Crystal & Symmetry & System & Functional & Result \\
\hline
monoclinic Bi$_{2}$O$_{3}$(11-1) on top of monoclinic Al$_{2}$O$_{3}$(100) & - & - & ML-r2SCAN+rVV10 & dipole potential step across the interface -0.91 eV \\
CaSrSi4O4N4 & P1 & - & ML-r²SCAN & maximum k_t² 2.88 % \\
Hf$_{6}$NS$_{2}$ & C2/m, #12 & - & ML-r²SCAN & transverse contraction ratio 0.276 \\
Si$_{2}$BAs & R3m, #160 & - & ML-r2SCAN+rVV10 & Debye temperature from the first moment of the phonon density of states 735 K \\
CsYW$_{2}$O$_{8}$ & P-3m1, #164 & (11-20)-oriented surface, from the bulk band edges & ML-HSE & electron affinity 2.76 eV \\
Zr$_{2}$Mn$_{3}$Zn & P6$_{3}$/mmc, #194 & - & ML-r²SCAN & maximum sphere-projected spin moment 3.41 μ_B \\
SrSiC3 & P6/mmm & - & ML-r²SCAN & Pugh's ratio B/G 1.56 \\
K$_{2}$BaSnS$_{4}$ & I-42m, #121 & - & ML-r2SCAN+rVV10 shifted to the HSE06 gap & n(E ⊥ c) at 589 nm 2.18 \\